# Approximate values from a learned model for known or invented materials

According to ML-r2SCAN meta-GGA, monoclinic WRh<sub>4</sub>Ir<sub>3</sub>Cu<sub>3</sub>Sr<sub>4</sub> (P2/m, No. 10) has a plasma frequency along the direction where it is lowest of 1.5 eV.

According to ML-r²SCAN+U, SrPoS3 (P21/m) has a speed of longitudinal sound waves of 3.8 km/s.

According to ML-r²SCAN+U, cubic CoGeSbO<sub>6</sub> (Pm-3m, No. 221) has a slope of ln(magnetic moment) vs. ln(volume) of 0.2.

At the ML-r2SCAN meta-GGA level, orthorhombic Na<sub>2</sub>KBO<sub>3</sub> (Pmmn, No. 59) shows a predicted derivative of the band gap with respect to ln V of -5.2 eV.

According to ML-r2SCAN meta-GGA, HfGa4Ge8 (I4/mmm) has a width of the energy range where the principal components of Re ε differ in sign of 0.00 eV.

At the ML-r2SCAN meta-GGA level, tetragonal Ag<sub>6</sub>Co<sub>3</sub>Mg<sub>3</sub>La<sub>8</sub>Ba<sub>4</sub> (P4/mmm, No. 123) shows a spin polarization at E<sub>F</sub> of -1 %.

At the ML-r2SCAN meta-GGA level, tetragonal Ir<sub>2</sub>TcCo<sub>3</sub>Ga<sub>2</sub>Ta<sub>2</sub> (P-4, No. 81) shows a volume-normalised absorption cross-section of a small spherical particle in water over 700–1350 nm of 2.6 μm²/μm³.

At the ML-r2SCAN meta-GGA level, trigonal Ca<sub>9</sub>Ge<sub>3</sub>N<sub>2</sub> (P-3m1, No. 164) shows an imaginary part of the interband dielectric function at 1.25 eV of 2.8.